Surrogate-model predictions for possibly hypothetical materials.

With ML-HSE06, we obtain for GaBF6 (R-3) an optical permittivity ε<sub>opt</sub> of 2.02.